Learned estimates of DFT results for real and hypothetical materials.

- hexagonal Cr<sub>2</sub>TaC<sub>2</sub>P (space group P6<sub>3</sub>/mmc), (20-21)-oriented surface: ML-DFT-r2SCAN work function 4.39 eV
- orthorhombic strontium zinc aluminum sulfide SrZnAl<sub>2</sub>S<sub>5</sub> (space group C222), N atom occupying a S lattice site (NS): ML-DFT-HSE06 (remark: further charges may be stable) acceptor ionization energy (-/0) 0.92 eV
- monoclinic calcium gold antimonide CaAu<sub>2</sub>Sb<sub>2</sub> (space group P2<sub>1</sub>/m): ML-DFT-r2SCAN predicted energy gap 0.00 eV
- tetragonal cobalt gallium aluminum oxide CoGaAlO<sub>4</sub> (space group P4<sub>1</sub>22): ML-DFT-HSE06 ε<sub>inf</sub> 3.55
- ScIn3 on InGaP2(110): ML-DFT-r2SCAN interface energy 0.31 J/m²
- monoclinic titanium aluminum copper selenide Ti<sub>3</sub>AlCu<sub>3</sub>Se<sub>8</sub> (space group Pm): ML-DFT-r2SCAN ΔH<sub>f</sub> -0.92 eV per atom
- junction between AlAs<sub>1−x</sub>P<sub>x</sub> (x = 0.5625) and AlAs<sub>1−x</sub>P<sub>x</sub> (x = 0.9375), coherently strained to (001)-oriented Al<sub>0.5</sub>Ga<sub>0.5</sub>P: ML-HSE06 + SOC (remark: this method failed a lab check) conduction band offset ΔE<sub>c</sub> (positive if lower in AlAs<sub>0.4375</sub>P<sub>0.5625</sub>) -0.04 eV
- junction between PbTiO<sub>3</sub> and NaTa<sub>x</sub>Nb<sub>1−x</sub>O<sub>3</sub> (x = 0.25), coherently strained to (001)-oriented SrHfO<sub>3</sub>: an ML model of a dielectric-dependent hybrid + SOC (remark: this method failed a lab check) valence band offset ΔE<sub>v</sub> (positive if lower in NaTa<sub>0.25</sub>Nb<sub>0.75</sub>O<sub>3</sub>) 0.84 eV